Output of a DFT surrogate for materials that may not exist (not simulated directly).

Ga₃InCaOS₆ [P2₁, monoclinic] / ML-HSE06 hybrid DFT / electronic part of the relative permittivity (εel): 4.71
HgCdZn₂Ge₄Sb₆P₂ [P1, triclinic] / ML-r2SCANh / electronic part of the relative permittivity (εel): 15.5